# Neural-network predictions

[ML-r2SCAN+rVV10] PbP8S16 (#164), at 300 kelvin: isotopically pure lattice thermal conductivity = 1.08 W/(m K)
[ML-r²SCAN] Na3YSc2S6 (P-1), at 300 K: isotopically pure lattice thermal conductivity = 2.92 W/(m K)
[ML-r²SCAN] AgScMo2O8 (#164), at 300 kelvin: isotopically pure lattice thermal conductivity = 1.14 W/(m K)
[ML-r²SCAN] K3B6O10F (#160), at 300 kelvin: isotopically pure lattice thermal conductivity = 1.58 W/(m K)
[ML-r2SCAN+U] Ca4FeF10 (#12), at 300 kelvin: isotopically pure lattice thermal conductivity = 3.4 W/(m K)
[ML-r²SCAN] PdGa2O5 (#10), temperature: 300: mean lattice thermal conductivity with one isotope of each element at 300 K by the Boltzmann equation in r2SCAN = 18.6 W/(m K)
[ML-r²SCAN] CaMgZnP2 (#2): mean lattice thermal conductivity with one isotope of each element at 300 K by the Boltzmann equation in r2SCAN = 3.17 W/(m K)
[ML-r²SCAN] Pb2S3Bi2O2 (#139), at 300 kelvin: isotopically pure lattice thermal conductivity = 1.44 W/(m K)